Surrogate-model predictions

1. SiC (space group P63mc), N_Si–V_Si complex in charge state +2, 4H: surrogate HSE06 long-range migration barrier 7.28 eV